Surrogate-model predictions for known or invented materials (not first-principles results).

[ML-r²SCAN] Ta3Mn2InGaCo3 [Pmma, #51]: interband contribution to ε_2 at 2 eV = 26
[ML-r²SCAN] Ba2Al18IrRh3 [I41/amd]: average interband ε₂ between 800 and 2500 nm = 44
[ML-r²SCAN] WRh4Sb2Pt2 [C2/m, #12]: predicted energy gap including spin-orbit interaction = 0.0 eV
[ML-r2SCAN with HSE06 band edges] LaSi on top of InGaAs2 (001) (remark: this method failed a lab check): p-type barrier height = 0.9 eV